ML-DFT (r2SCAN) gives Sn$_2$Zn$_2$Ge$_3$ in C2/m a predicted band-gap energy of 0.00 eV. ML-r2SCAN+U gives SrNi3O6 in Cc a predicted band-gap energy of 0.64 eV. ML-DFT (r2SCAN) gives Zr7Al2InSi2N3 in Pmma a predicted band-gap energy of 0.00 eV. ML-DFT (PBEsol) predicts that Ca$_7$Ge$_6$ in Pnma has a predicted band-gap energy of 0.00 eV. ML-DFT (r2SCAN) predicts that Cd$_3$V$_2$O$_8$ in Pmc2$_1$ has a predicted band-gap energy of 3.15 eV. ML-DFT (r2SCAN) predicts that WRe$_8$C in P$\bar{6}$m2 has a predicted band-gap energy of 0.00 eV. ML-DFT (r2SCAN) gives RhPtAuIn in Pmmm a predicted band-gap energy of 0.00 eV. ML-r2SCAN+rVV10 predicts that RbCu$_2$ReBr$_8$ in P$\bar{1}$ has a predicted band-gap energy of 0.14 eV.